Ba7Ni4Pb13 in P4/m; ML-DFT-r2SCAN; interband imaginary permittivity ε″ at 2 eV: 17
ScPd2Si in Cmcm; ML-DFT-r2SCAN; ρλ along the most favorable axis: 11 ×10⁻¹⁶ Ω m²
Ba3Mg6Sc6As4P3S2 in P4/mmm; ML-DFT-r2SCAN; cohesion energy calculated with SO coupling: 4.1 eV/atom
Ca25Mn5Ga12Si8 in Cmc2_1; ML-DFT-r2SCAN; interband imaginary permittivity ε″ at 2 eV: 17